None of the values below was calculated or measured; each is a machine-learned estimate of what the named method would yield. Some random noise has been added.

ML-predicted r2SCAN dopant segregation energy (best interface site relative to the semiconductor interior, negative if the interface is preferred) for B on a host lattice site at the interface of amorphous Sc0.9Hf0.1O1.55 on Si(001) (remark: an idealized interface; a learned potential made the glass): -0.44 eV.
What does ML-predicted r2SCAN give for the bulk-to-interface transfer energy (dopant energy at the best interface site minus that in the semiconductor) of Sn substituting for Si at the boundary between Si(111) and a film of ErS (remark: an idealized interface)? -0.2 eV.
The table lists the ML-predicted r2SCAN interface segregation energy (lowest-energy interface site minus semiconductor bulk site) for P at a site normally held by Ge in the interfacial region of ScSi/Ge(110) (remark: an idealized interface) as about -1.4 eV.
Property: segregation energy per atom (most stable interface position minus a position inside the semiconductor); system: an extra Cu atom between lattice sites at the buried interface of amorphous Tb2O3-covered Si(001) (remark: an idealized interface; a learned potential made the glass); ML-predicted r2SCAN value: -1.2 eV.
